Surrogate-model predictions

We ran surrogate DFT-HSE06 on substitutional beryllium on the hafnium site neighboring substitutional zirconium on the hafnium site in hafnium(IV) oxide (Pca21, no. 29) and found that its binding energy of the complex for Be_Hf^0 + Zr_Hf^0 → (Be_Hf–Zr_Hf)^0 (positive = bound) is 0.19 eV.